Approximate values from a learned model for materials that may not exist

Al2Cu2Sn2Te4Se3 (space group R-3); ML-r²SCAN+rVV10; estimated band gap 0.65 eV